Surrogate-model predictions

With surrogate DFT-HSE06, we obtain for the complex formed by a Ni-on-Hf substitution and an interstitial H atom in baddeleyite-type hafnia (remark: shallow levels aren't counted) a (-4/-3) charge transition level above the VBM of 5.43 eV.